Estimated by a model fitted to DFT

Q: What does ML-predicted r²SCAN+rVV10 give for the tantalum nitride (10-11) [P-6m2]/RbDyO2(10-11) interface (remark: this method failed a lab check: work of separation)?
A: The work of separation is 0.76 J/m².

Task: estimate the ML-predicted r²SCAN+rVV10 result for the niobium(110)/LaAsTe(001) interface (remark: this method failed a lab check: work of separation).
Answer: work of separation 2.19 J/m²

Q: What does ML-predicted r²SCAN+rVV10 give for the lanthanum monoselenide (100)/RbSmS2(10-14) interface (remark: this method failed a lab check: work of separation)?
A: The work of separation is 1.26 J/m².

Q: What does ML-predicted r²SCAN+rVV10 give for the rhodium monotelluride (10-11)/platinum(100) interface?
A: The work of separation is 2.75 J/m².

Q: What does ML-predicted r²SCAN+rVV10 give for the SRO(010)/YPt2(100) interface?
A: The work of separation is 4.71 J/m².

Task: estimate the ML-predicted r²SCAN+rVV10 result for P4/mmm MnAl(001) on P6/mmm LaCu2(0001).
Answer: work of separation 2.98 J/m²

Q: What does ML-predicted r²SCAN+rVV10 give for the FeCo(110)/cobalt distannide (110) interface?
A: The work of separation is 2.88 J/m².

Q: What does ML-predicted r²SCAN+rVV10 give for the molybdenum phosphide (10-11)/ferric oxide (10-11) interface (remark: this method failed a lab check: work of separation)?
A: The work of separation is 2.44 J/m².

Q: What does ML-predicted r²SCAN+rVV10 give for the titanium aluminide (101)/Ti2GaC(0001) interface?
A: The work of separation is 4.09 J/m².

Q: What does ML-predicted r²SCAN+rVV10 give for the TaMoN(001)/Zr5Te4(110) interface?
A: The work of separation is 1.22 J/m².

Q: What does ML-predicted r²SCAN+rVV10 give for Cmcm HfGe2(001) on P63/mmc Zr2N2S(0001) (remark: this method failed a lab check: work of separation)?
A: The work of separation is 1.57 J/m².

Q: What does ML-predicted r²SCAN+rVV10 give for the Sb2TeSe2(0001)/magnesium fluoride (101) interface?
A: The work of separation is 0.24 J/m².

Task: estimate the ML-predicted r²SCAN+rVV10 result for Tl(0001) on OsO2(110) (rutile structure) (remark: this method has passed no lab check, and failed one on pairs that react).
Answer: work of separation 1.37 J/m²

Task: estimate the ML-predicted r²SCAN+rVV10 result for C2 Ni5Ge3(110) on Pm-3m HfIr3(111).
Answer: work of separation 3.8 J/m²

Q: What does ML-predicted r²SCAN+rVV10 give for an osmium(0001)/zirconium carbide (001) stack (remark: this method has passed no lab check, and failed one on pairs that react)?
A: The work of separation is 3.41 J/m².

Q: What does ML-predicted r²SCAN+rVV10 give for the NbIr(100)/tungsten mononitride (0001) interface?
A: The work of separation is 6.09 J/m².

Task: estimate the ML-predicted r²SCAN+rVV10 result for the niobium carbide (100)/LiZn(111) interface.
Answer: work of separation 1.39 J/m²

Task: estimate the ML-predicted r²SCAN+rVV10 result for a CuZn(110)/niobium disilicide (0001) stack (remark: this method has passed no lab check, and failed one on pairs that react).
Answer: work of separation 3.15 J/m²

Task: estimate the ML-predicted r²SCAN+rVV10 result for the dinickel germanide (100)/AlB2-type yttrium disilicide (11-20) interface.
Answer: work of separation 2.87 J/m²

Q: What does ML-predicted r²SCAN+rVV10 give for the chromium aluminum carbide (10-10)/rhombohedral barium titanate (11-20) interface (remark: this method failed a lab check: work of separation)?
A: The work of separation is 1.12 J/m².

Task: estimate the ML-predicted r²SCAN+rVV10 result for the Ti2GaC(0001)/actinium oxide (01-11) interface (remark: this method failed a lab check: work of separation).
Answer: work of separation 1.7 J/m²

Q: What does ML-predicted r²SCAN+rVV10 give for the strontium titanate (110)/copper tantalum selenide (110) interface?
A: The work of separation is 0.81 J/m².

Q: What does ML-predicted r²SCAN+rVV10 give for P63/mmc ZrNi3(10-10) on C2/c BiVO4(110) (remark: this method failed a lab check: work of separation)?
A: The work of separation is 2.14 J/m².

Q: What does ML-predicted r²SCAN+rVV10 give for the praseodymium dihydride (110)/TiW(110) [bcc (110)] interface?
A: The work of separation is 2.24 J/m².